Calculated results with some random noise added

At the approximate HSE level, a substitutional Zn impurity at the Ga site neighboring the Li interstitial in α-GaN shows an E$_{bind}$ (neutral defects, positive if bound) of 4.04 eV.
According to approximate HSE, a substitutional C impurity at the O site neighboring a substitutional N impurity at the O site in o-HfO$_2$ (space group Pca2$_1$, No. 29) has a transition level ε(-/3-) measured from the VBM of 3.94 eV.
At the approximate HSE level, Hf migration by the interstitial mechanism in SiC (space group P63mc) (4H, charge 0) (remark: The lowest form's or the saddle's largest moves, in the smaller cell and then in HSE06, add up to over 0.8 Å, so HSE06's value is less sure) shows an E$_m$ in the (0 0 1) plane of 1.96 eV.
According to approximate HSE, Mg on Ga's site next to S on O's site in beta-Ga2O3 (space group C2/m) (remark: Mg_Ga–S_O(+5) has rearranged away from the named sites; Mg_Ga–S_O(+5) may not be converged) has a transition level ε(5+/3+) measured from the VBM of 1.6 eV.
According to approximate HSE, an As-on-Ga antisite defect neighboring a substitutional Cu impurity at the Ga site in zinc-blende GaAs has an E$_{bind}$ ((As$_{Ga}$–Cu$_{Ga}$) (q = 0) from As$_{Ga}$ (q = +1) + Cu$_{Ga}$ (q = -1), positive if bound) of 1.31 eV.
According to approximate HSE, substitutional In neighboring the Fe interstitial in Si-I has an E$_{bind}$ (Fermi energy at the valence band edge, positive if bound) of 0.76 eV.
According to approximate HSE, a substitutional C impurity at the O site neighboring the Cu interstitial in alpha-Al$_2$O$_3$ (remark: a level of C_O–Cu_i may be missing) has an E$_{bind}$ ((C$_{O}$–Cu$_{i}$) (q = 0) from C$_{O}$ (q = -1) + Cu$_{i}$ (q = +1), positive if bound) of 2.43 eV.
According to approximate HSE, C on O's site next to Ti on Hf's site in HfZrO4 (space group Pc) (an ordered alloy) (remark: some electrons of C_O–Ti_Hf(-3) may be the host's own) has a transition level ε(2-/3-) measured from the VBM of 5.25 eV.
According to approximate HSE, a substitutional Ca impurity at the Al site neighboring the H interstitial in wurtzite AlN (space group P6$_3$mc, No. 186) has an E$_{bind}$ ((Ca$_{Al}$–H$_{i}$) (q = 0) from Ca$_{Al}$ (q = -1) + H$_{i}$ (q = +1), positive if bound) of 2.34 eV.
According to approximate HSE, a gallium–oxygen divacancy in monoclinic ZnGaInO$_4$ (space group P2/m, No. 10) (atomically ordered alloy) (remark: the host may rearrange around v_Ga–v_O(+2); a lower state of v_Ga–v_O(+2) may be missing) has a transition level ε(2+/0) measured down from the CBM of 1.78 eV.
According to approximate HSE, a substitutional C impurity at the O site neighboring the F interstitial in m-ZrO$_2$ (remark: C_O–F_i(0) can rearrange into a lower defect; the host may rearrange around C_O–F_i(0); C_O–F_i can rearrange into a lower defect; the host may rearrange around F_i(0); F_i can rearrange into a lower defect) has an E$_{bind}$ (neutral defects, positive if bound) of 3.6 eV.
According to approximate HSE, a substitutional Si impurity at the As site neighboring an As monovacancy in cubic BAs (remark: Si_As–v_As(0) can rearrange into a lower defect; Si_As–v_As(-1) can rearrange into a lower defect) has a transition level ε(0/-) measured from the VBM of 1.08 eV.